Approximate values from a learned model for possibly hypothetical materials:

When BaAuZn3 [I4mm, tetragonal] is calculated with ML-r2SCAN, the ε2^inter(0.5 eV) is 61. We ran ML-r2SCAN on Y3Zn [Pm-3n, cubic] and found that its ε2^inter(0.5 eV) is 57. When ScHfPdCu [F-43m] is calculated with ML-r2SCAN, the ε2^inter(0.5 eV) is 86. When AgSi6Ga2 [Immm] is calculated with ML-r2SCAN, the ε2^inter(0.5 eV) is 15. When NiPdAl2Si2 [P-4m2, tetragonal] is calculated with ML-r2SCAN, the ε2^inter(0.5 eV) is 37. When Al5Zn14GaAg9Ge3 [P3m1, trigonal] is calculated with ML-r2SCAN, the ε2^inter(0.5 eV) is 125. We ran ML-r2SCAN on LiMgZr [P21212, orthorhombic] and found that its ε2^inter(0.5 eV) is 65. When CeLa2C [P-3m1, trigonal] is calculated with ML-r2SCAN, the ε2^inter(0.5 eV) is 56. When CeSc3Ga4 [Pmma, orthorhombic] is calculated with ML-r2SCAN, the ε2^inter(0.5 eV) is 50. When Al13Si4Pd4Au2 [I4/mmm, tetragonal] is calculated with ML-r2SCAN, the ε2^inter(0.5 eV) is 73. We ran ML-r2SCAN on Ca3Y3MgS8 [R-3m, rhombohedral] and found that its ε2^inter(0.5 eV) is 0.35. We ran ML-r2SCAN on NbNi2Be2 [I4/mmm, tetragonal] and found that its ε2^inter(0.5 eV) is 66. We ran ML-r2SCAN on Ca2ZrSb2 [C2/m, monoclinic] and found that its ε2^inter(0.5 eV) is 16. We ran ML-r2SCAN on Nb4SnB2P [P-6m2, hexagonal] and found that its ε2^inter(0.5 eV) is 40. When Ni5As7 [I4mm, tetragonal] is calculated with ML-r2SCAN, the ε2^inter(0.5 eV) is 69. When InSb6AsAu8 [P63/m, hexagonal] is calculated with ML-r2SCAN, the ε2^inter(0.5 eV) is 131. We ran ML-r2SCAN on HfRh2Pt3 [P-3m1, trigonal] and found that its ε2^inter(0.5 eV) is 127. We ran ML-r2SCAN on Ca2MgPd4Ga3 [P-4m2, tetragonal] and found that its ε2^inter(0.5 eV) is 97. We ran ML-r2SCAN on Ho5SnPd9Pt3Au2 [P-3m1, trigonal] and found that its ε2^inter(0.5 eV) is 77. We ran ML-r2SCAN on YCuAs [P63/mmc, hexagonal] and found that its ε2^inter(0.5 eV) is 2.3. We ran ML-r2SCAN on Sr3Hf2Au9 [Immm] and found that its ε2^inter(0.5 eV) is 66. When Mg3Ga3Pd8Pt4Au8 [P3m1, trigonal] is calculated with ML-r2SCAN, the ε2^inter(0.5 eV) is 89. When Y2NbRuSi2 [P-4m2, tetragonal] is calculated with ML-r2SCAN, the ε2^inter(0.5 eV) is 36. We ran ML-r2SCAN on Zr6InAl [Pm-3, cubic] and found that its ε2^inter(0.5 eV) is 91.